Properties predicted by machine learning for materials that may not exist:

ML-r²SCAN with HSE06 band edges run on ZrNi2Ga/O-terminated diamond(001) metal-semiconductor junction (remark: this method failed a lab check) finished: electron Schottky barrier = 3.3 eV